# Estimates from a network trained on simulations

Within ML-r2SCAN meta-GGA, non-crystalline silicon-hydrogen (40 at.% Si and 60 at.% H, 1.882 g/cc) (remark: a learned potential made the glass) is found to have a low-frequency dielectric constant of 8. Within ML-r2SCAN meta-GGA, non-crystalline Ag₀.₀₄Si₀.₄Se₀.₅₆ (remark: a learned potential made the glass) is found to have a low-frequency dielectric constant of 8. non-crystalline W₀.₃₅Nb₀.₃₁La₀.₂₆Ti₀.₀₈O₂.₃₇₅ was studied in ML-r2SCAN meta-GGA (remark: a learned potential made the glass), where its low-frequency dielectric constant equals 16. amorphous Bi61Cr21Hf18 oxide was studied in ML-r2SCAN meta-GGA (remark: a learned potential made the glass), where its low-frequency dielectric constant equals 23. Within ML-r2SCAN meta-GGA, amorphous Si69Zr31 oxide (remark: a learned potential made the glass) is found to have a low-frequency dielectric constant of 6.9. non-crystalline SiAlOxNy (Si:Al = 64:36, O:N = 52:48) was studied in ML-r2SCAN meta-GGA (remark: a learned potential made the glass), where its low-frequency dielectric constant equals 8. Within ML-r2SCAN meta-GGA, non-crystalline W₀.₈₇Zr₀.₀₇B₀.₀₆O₂.₈₄ (remark: a learned potential made the glass) is found to have a low-frequency dielectric constant of 11. non-crystalline Ta₀.₅₈Nb₀.₂₃Si₀.₁₉O₂.₄₀₅ was studied in ML-r2SCAN meta-GGA (remark: a learned potential made the glass), where its low-frequency dielectric constant equals 15. Within ML-r2SCAN meta-GGA, non-crystalline Zn₀.₅₆B₀.₃₁Al₀.₁₃O₁.₂₂ (remark: a learned potential made the glass) is found to have a low-frequency dielectric constant of 9. non-crystalline Hf₀.₆₆Ti₀.₂₄Si₀.₁O₂ was studied in ML-r2SCAN meta-GGA (remark: a learned potential made the glass), where its low-frequency dielectric constant equals 19. Within ML-r2SCAN meta-GGA, non-crystalline Si₀.₄₇Al₀.₄₂Sr₀.₁₁O₁.₆₈ (remark: a learned potential made the glass) is found to have a low-frequency dielectric constant of 6.3. amorphous Si67K28B5 oxide was studied in ML-r2SCAN meta-GGA (remark: a learned potential made the glass), where its low-frequency dielectric constant equals 5.3.